Output of a DFT surrogate for known or invented materials (not simulated directly).

Within ML-r²SCAN+rVV10, NiAl(110) deposited on molybdite-type MoO₃(100) (remark: this method failed a lab check) is found to have a work of separation of 1.2 J/m². Within ML-r²SCAN+rVV10, Pt3Sn(111) on HfO2(210) (polar orthorhombic hafnia structure) (remark: this method failed a lab check) is found to have a work of separation of 1.4 J/m². Ag(111) on Pd2Si(0001) (Fe2P structure) was studied in ML-r²SCAN+rVV10 (remark: this method failed a lab check), where its work of separation equals 2.3 J/m². Pd(001) deposited on Ta-terminated aluminium diboride-type TaB₂(0001) was studied in ML-r²SCAN+rVV10 (remark: this method failed a lab check), where its work of separation equals 5.7 J/m². Within ML-r²SCAN+rVV10, Ni(001) on TaSi2(10−11) (C40 structure) (remark: this method failed a lab check) is found to have a work of separation of 4.4 J/m². Within ML-r²SCAN+rVV10, Ca(111) deposited on Mg-terminated aluminium diboride-type MgB₂(0001) (remark: this method failed a lab check) is found to have a work of separation of 1.5 J/m². Li(110) deposited on C40-type VSi₂(0001) was studied in ML-r²SCAN+rVV10 (remark: this method failed a lab check), where its work of separation equals 1.9 J/m². Pt(001) deposited on MnP-type IrSi(011) was studied in ML-r²SCAN+rVV10 (remark: this method failed a lab check), where its work of separation equals 4.1 J/m². Within ML-r²SCAN+rVV10, Al(111) deposited on zircon-type ZrSiO₄(100) (remark: this method failed a lab check) is found to have a work of separation of 0.8 J/m². Within ML-r²SCAN+rVV10, Be(0001) deposited on rock salt-type VN(110) (remark: this method failed a lab check) is found to have a work of separation of 3.1 J/m². Ce(001) deposited on β-YF3-type YF₃(001) was studied in ML-r²SCAN+rVV10 (remark: this method failed a lab check), where its work of separation equals 1.0 J/m². Within ML-r²SCAN+rVV10, Sb(0001) deposited on delafossite-type PtCoO₂(112̄0) (remark: this method failed a lab check) is found to have a work of separation of 1.1 J/m². Pt(111) on Ta2C(0001) (anti-CdI2 structure) was studied in ML-r²SCAN+rVV10 (remark: this method failed a lab check), where its work of separation equals 6.1 J/m². V(110) deposited on fluorite-type NiSi₂(111) was studied in ML-r²SCAN+rVV10 (remark: this method failed a lab check), where its work of separation equals 4.0 J/m². Within ML-r²SCAN+rVV10, Ir(111) deposited on K2NiF4-type Sr₂TiO₄(001) (remark: this method failed a lab check) is found to have a work of separation of 1.0 J/m². CuAu(101) on Al-ended Nb2AlC(0001) (211 MAX structure) was studied in ML-r²SCAN+rVV10 (remark: this method failed a lab check), where its work of separation equals 3.3 J/m². Within ML-r²SCAN+rVV10, Na(110) deposited on C(110) (diamond type) (remark: this method failed a lab check) is found to have a work of separation of 1.8 J/m². Within ML-r²SCAN+rVV10, Pt₃Sn(111) deposited on fluorite-type CoSi₂(111) (remark: this method failed a lab check) is found to have a work of separation of 3.3 J/m². Within ML-r²SCAN+rVV10, Bi(0001) deposited on olivine-type Mg₂SiO₄(100) (remark: this method failed a lab check) is found to have a work of separation of 0.4 J/m². Ru(0001) deposited on TiAl-terminated antiperovskite-type Ti₃AlC(001) was studied in ML-r²SCAN+rVV10 (remark: this method failed a lab check), where its work of separation equals 4.4 J/m². Ca(111) deposited on TiSi₂(111) (C49 type) was studied in ML-r²SCAN+rVV10 (remark: this method failed a lab check), where its work of separation equals 2.0 J/m². Rh(001) deposited on MoSi-terminated A15-type Mo₃Si(001) was studied in ML-r²SCAN+rVV10 (remark: this method failed a lab check), where its work of separation equals 5.2 J/m². Within ML-r²SCAN+rVV10, CuPd(110) deposited on lithium metasilicate-type Li₂SiO₃(100) (remark: this method failed a lab check) is found to have a work of separation of 0.6 J/m². Ta(110) on BN(0001) (layered boron nitride structure) was studied in ML-r²SCAN+rVV10 (remark: this method failed a lab check), where its work of separation equals 0.4 J/m².